Mn3Re3H6C12Cl22 (P-31c)
functional: ML-r2SCAN+rVV10
estimated electronic band gap: 1.30 eV